ML-r²SCAN+U predicts that Mn3MoO6 (space group R3) has a phonon contribution to the Helmholtz free energy (T = 600 K) of -59 meV per atom.
ML-r²SCAN+rVV10 with HSE06 band edges gives a KBr(100)/InGa₃N₄(010) [wurtzite (11-20)] stack a conduction band lineup (KBr measured from InGa₃N₄) of 1.43 eV.